Estimated by a model fitted to DFT

P-3m1 MgBr2(0001) on I4/mmm RbAgO(110) was studied in ML-r²SCAN+rVV10, where its work of separation equals 0.2 J/m².

Within ML-r²SCAN+rVV10, Fd-3m La2Hf2O7(110) on Pnma YScO3(100) is found to have a work of separation of 1.2 J/m².

Within ML-r²SCAN+rVV10, P6/mmm BaAg5(11-21) on P4/nmm BaHI(001) (remark: this method failed a lab check: work of separation) is found to have a work of separation of 0.3 J/m².

Pnma NiSi(001) on Fm-3m RbBr(100) was studied in ML-r²SCAN+rVV10 (remark: this method failed a lab check: work of separation), where its work of separation equals 0.4 J/m².

Hf(0001) (P63/mmc)/SrCaSi(001) (Pnma) was studied in ML-r²SCAN+rVV10 (remark: this method failed a lab check: work of separation), where its work of separation equals 1.8 J/m².

FeRh(110) (Pm-3m)/CdF2(111) (Fm-3m) was studied in ML-r²SCAN+rVV10 (remark: this method failed a lab check: work of separation), where its work of separation equals 1.2 J/m².

Within ML-r²SCAN+rVV10, TaSi2(10-11) (P6422)/ZnF2(100) (P42/mnm) (remark: this method failed a lab check: work of separation) is found to have a work of separation of 1.3 J/m².

Ga2Se3(010) (Cc)/InAs(110) (F-43m) was studied in ML-r²SCAN+rVV10, where its work of separation equals 0.6 J/m².

Within ML-r²SCAN+rVV10, NbB2(10-11) (P6/mmm)/RuO2(110) (P42/mnm) is found to have a work of separation of 2.6 J/m².

Within ML-r²SCAN+rVV10, P6/mmm NbB2(0001) on P4/nmm WO3(001) (remark: this method failed a lab check: work of separation) is found to have a work of separation of 2.4 J/m².

Within ML-r²SCAN+rVV10, Fm-3m Al(100) on Fm-3m Co2MnSi(211) is found to have a work of separation of 3.5 J/m².

Within ML-r²SCAN+rVV10, R-3c TeO3(0001) on R-3m Sr3V2O8(0001) is found to have a work of separation of 1.1 J/m².

R-3m RbNdS2(10-14) on R-3 CaPdF6(01-12) was studied in ML-r²SCAN+rVV10, where its work of separation equals 1.1 J/m².

Ta2Si(101) (I4/mcm)/Cr(110) (Im-3m) was studied in ML-r²SCAN+rVV10, where its work of separation equals 4.1 J/m².

I4/mmm ZrH2(101) on P6/mmm YB2(10-10) was studied in ML-r²SCAN+rVV10, where its work of separation equals 3.8 J/m².

Ag(111) (Fm-3m)/TbHg(111) (Pm-3m) was studied in ML-r²SCAN+rVV10, where its work of separation equals 1.9 J/m².